ML estimates for real and hypothetical materials:

Q: What does ML-r²SCAN give for Ca2HoNbO6 (Immm) (at T = 300 K)?
A: The frequency below which phonons contribute 50% of κ_L is 63.8 cm^-1.

Task: estimate the ML-r2SCAN+U result for RbMn(SO4)2 (C2/m) (at T = 300 K).
Answer: frequency below which phonons contribute 50% of κ_L 78.9 cm^-1

Task: estimate the ML-r²SCAN result for GaGeAsO6 (P-31c) (at T = 300 K).
Answer: frequency below which phonons contribute 50% of κ_L 96 cm^-1

Task: estimate the ML-r²SCAN result for Gd2TiO5 (P21/c) (at T = 300 K).
Answer: frequency below which phonons contribute 50% of κ_L 42.8 cm^-1

Task: estimate the ML-r²SCAN result for BaRh2O4 (Pnma) (at T = 300 K).
Answer: frequency below which phonons contribute 50% of κ_L 79.5 cm^-1

Task: estimate the ML-r2SCAN+rVV10 result for Ce2SeS2 (R-3m) (at T = 300 K).
Answer: frequency below which phonons contribute 50% of κ_L 46.8 cm^-1

Q: What does ML-r2SCAN+rVV10 give for NaNdSeO4 (P21) (at T = 300 K)?
A: The frequency below which phonons contribute 50% of κ_L is 42.2 cm^-1.

Q: What does ML-r2SCAN+rVV10 give for CsCeCuI6 (C2) (at T = 300 K)?
A: The frequency below which phonons contribute 50% of κ_L is 17.6 cm^-1.